At the ML-DFT (r2SCAN) level, Zr2PtCu [#11] shows a resistivity times mean free path along worst axis of 24.7 ×10⁻¹⁶ Ω m². According to ML-DFT (r2SCAN), La4AgGa [#123] has a resistivity times mean free path along worst axis of 44.9 ×10⁻¹⁶ Ω m².